Rough figures, taken from calculations and perturbed at random

β-gallium(III) oxide, Cl(i) diffusion, charge state +1 / approximate DFT (r2SCAN) / barrier to migration in the [0 1 0] direction 0.08 eV
fluorite-type nickel disilicide, vacancy-assisted diffusion of substitutional Ga on Ni sites / approximate DFT (r2SCAN) (remark: In r2SCAN the search met a form with two or more host atoms on other elements' sites, 3.3 eV under the path's top; The r2SCAN search in 96 sites also met a path whose top is at only about 3.0 eV) / 3D migration barrier 3.69 eV
YF3 (Pnma), Li migration by the interstitial mechanism, orthorhombic, charge +1 / approximate DFT (r2SCAN) / barrier to migration in the [0 1 0] direction 1.13 eV
tetragonal stannous oxide, vacancy-assisted diffusion of substitutional F on O sites, charge state +1 / approximate DFT (r2SCAN) / migration energy for two-dimensional diffusion in the (0 0 1) plane 1.64 eV
3C-silicon carbide, Co(i) diffusion, charge state +1, unpaired electrons: 2 / approximate DFT (r2SCAN) / 3D migration barrier 2.41 eV
β-silicon nitride, Pd(i) diffusion, charge state 0 / approximate DFT (r2SCAN) / barrier to migration in the [0 0 1] direction 0.24 eV
monoclinic hafnia, Ag(i) diffusion, charge state +1 / approximate DFT (r2SCAN) / 3D migration barrier 3.09 eV
θ-aluminum oxide, vacancy-assisted diffusion of substitutional Sn on Al sites, charge state -2 / approximate DFT (r2SCAN) (remark: The r2SCAN search in the smaller supercell gave a path whose top lies 0.3 eV above this path's highest saddle in that same cell) / barrier to migration in the [0 1 0] direction 2.86 eV